Q: What does ML-r2SCAN+rVV10 give for amorphous Si$_{66}$C$_{27}$N$_{7}$ (2.613 g/cc) (remark: a learned potential made the glass)?
A: The formation energy E$_{f}$ is 0.09 eV/atom.